Machine-learning estimates, not calculations

According to ML-estimated DFT-r2SCAN, Bi migration by the interstitial mechanism in Al2O3 [C2/m] (θ-phase, charge +1) has a migration barrier of 0.61 eV.

At the ML-predicted DFT-HSE06 level, the nickel-vacancy pair (Ni_i–V_O) in o-hafnium oxide [Pca21] (remark: shallow levels aren't counted) shows a (-2/-3) triple acceptor level above the valence band of 5.66 eV.

According to ML-DFT-r2SCAN, tantalum diffusing interstitially in zinc-blende cadmium telluride (q = +2) has a migration barrier of 1.2 eV.

According to estimated DFT-HSE06, the gallium-calcium pair (Ga_Zn–Ca_In) in InGaZnO4 (IGZO) [P2/m] (ordered alloy phase) has a binding energy for neutral defects (positive means attraction) of 2.9 eV.

At the surrogate DFT-HSE06 level, Ge on Zn's site next to a vacancy of O in wurtzite ZnO [P63mc] (remark: shallow levels aren't counted) shows a (+4/+2) transition level above the valence band of 0.45 eV.

According to estimated DFT-HSE06, Al on Si's site next to Mn on Si's site in zinc-blende SiGe [F-43m] (an ordered alloy) has a binding energy for (Al_Si–Mn_Si)^-2 from Al_Si^-1 + Mn_Si^-1 (positive means attraction) of -0.24 eV.

According to estimated DFT-HSE06, the lithium-cobalt pair (Li_i–Co_i) in wurtzite gallium nitride [P63mc] (remark: shallow levels aren't counted) has a (+2/0) transition level below the conduction band of 0.05 eV.

At the ML-DFT-HSE06 level, the silicon-beryllium pair (Si_Zr–Be_Zr) in ordered Hf0.5Zr0.5O2 [Pc] (ordered alloy phase) (remark: shallow levels aren't counted) shows a (0/-2) transition level below the conduction band of 4.05 eV.

At the estimated DFT-HSE06 level, Ag on Si's site next to Nb on Si's site in HfSiO4 [I41/amd] (remark: shallow levels aren't counted) shows a (-2/-3) triple acceptor level above the valence band of 5.56 eV.

According to ML-DFT-HSE06, the gold-arsenic pair (Au_Si–As_Si) in 4H-silicon carbide has a binding energy for (As_Si–Au_Si)^0 from As_Si^+1 + Au_Si^-1 (positive means attraction) of 0.59 eV.

According to ML-predicted DFT-HSE06, the tellurium-indium pair (Te_O–In_Zr) in baddeleyite (zirconia) has a binding energy for (In_Zr–Te_O)^+7 from In_Zr^+1 + Te_O^+6 (positive means attraction) of 1.18 eV.

At the ML-estimated DFT-HSE06 level, the zirconium-selenium pair (Zr_B–Se_N) in BN (boron nitride) [F-43m] shows a binding energy for (Se_N–Zr_B)^+2 from Se_N^+1 + Zr_B^+1 (positive means attraction) of -1.01 eV.

According to ML-estimated DFT-HSE06, Sb on W's site next to Sn on W's site in 2H-WS2 [P63/mmc] (remark: shallow levels aren't counted) has a (-2/-3) triple acceptor level above the valence band of 1.05 eV.

At the ML-DFT-r2SCAN level, carbon diffusing interstitially in wurtzite beryllium oxide (q = 0) shows a migration barrier of 1.56 eV.

According to ML-estimated DFT-HSE06, the vacancy-tantalum pair (V_P–Ta_In) in zinc-blende indium phosphide [F-43m] (remark: shallow levels aren't counted) has a (+3/+2) triple donor level below the conduction band of 1.05 eV.

At the estimated DFT-HSE06 level, La on Ge's site next to interstitial Cr in rutile GeO2 [P42/mnm] (remark: shallow levels aren't counted) shows a (+2/+1) double donor level above the valence band of 1.76 eV.